{"compound": "KNaF2", "space_group": "Fmmm", "method": "ML-r²SCAN0", "estimated E_g [eV]": 7.68}
{"compound": "cadmium selenide (0001)/AuSn interface", "method": "ML-r²SCAN with HSE06 band edges", "remark": "this method failed a lab check", "n-type Schottky barrier height [eV]": -0.02}
{"compound": "rhombohedral Mo₅Nb₄Ta", "space_group": "R-3m, #166", "method": "ML-r2SCAN", "compression modulus [GPa]": 231}
{"compound": "CrAgP₂Se₆ (2L)", "method": "ML-r²SCAN+rVV10", "remark": "this method failed a lab check", "work of separation W_sep [J/m^2]": 0.262}
{"compound": "Sr6C3S2N6O", "space_group": "C2/m", "system": "S vacancy", "method": "ML-DD-RSH-CAM", "remark": "further charges may be stable", "(1+/0) CTL above the VBM [eV]": 3.62}
{"compound": "monoclinic Ti₂Zr", "space_group": "C2/m, #12", "method": "ML-r2SCAN", "E_form [eV per atom]": 0.06}
{"compound": "rhombohedral La₈CO₄N₃", "space_group": "R-3m, #166", "method": "ML-r2SCAN", "ρ(300 K) [uOhm cm]": 24.7}
{"compound": "single-layer indium monoselenide contacted by zirconium silicon selenide", "method": "ML-r²SCAN+rVV10", "unrelaxed W_sep [J/m^2]": 0.28}
{"compound": "cobalt(110) (Fm-3m)/gallium(II) sulfide (0001) (P6₃/mmc) stack", "method": "ML-r²SCAN+rVV10 with HSE06 band edges", "remark": "this method failed a lab check", "n-type Schottky barrier height [eV]": 0.53}
{"compound": "non-crystalline TiSiTe (atomic ratio Ti:Si:Te = 32:28:40)", "method": "ML-r²SCAN+rVV10", "remark": "a learned potential made the glass", "Young's modulus of elasticity [GPa]": 45.1}
{"compound": "triclinic RbZn₂HP₂O₈", "space_group": "P-1, #2", "system": "point defect Cl_O, in the growth regime where the defect forms most readily", "method": "ML-r²SCAN with HSE06 band edges", "remark": "further charges may be stable", "formation energy (E_F = E_g/2) [eV]": 2.05}
{"compound": "non-crystalline Zr–La–K–O (23.2 at.% Zr, 9 at.% La, 5.2 at.% K and 62.5 at.% O)", "method": "ML-r²SCAN with HSE06's shift", "remark": "a learned potential made the glass; this method failed a lab check", "estimated E_Tauc [eV]": 5.21}
{"compound": "orthorhombic HfAcPS₂", "space_group": "Pnma, #62", "system": "point defect Sᵢ", "method": "ML-r²SCAN with HSE06 band edges", "remark": "further charges may be stable", "(1+/0) CTL above the VBM [eV]": 0.28}
{"compound": "triclinic Al₄Si₄As₃C₄N(01-2) slab", "space_group": "P-1, #2", "system": "from the bulk band edges", "method": "ML-r2SCAN", "ionization energy [eV]": 5.32}
{"compound": "amorphous Ga24As11Se65", "method": "an ML model of a learned potential", "mass density (ρ) [g/cc]": 4.46}
{"compound": "monoclinic Na₃Zr₆Nb₂Hg₉B₄Mo(10-3) slab", "space_group": "P2/m, #10", "method": "an ML model of the study of adsorption in HSE06 (starting from r²SCAN's structures)", "ΔE_ads(CO) at the HSE06 level [eV]": -1.80}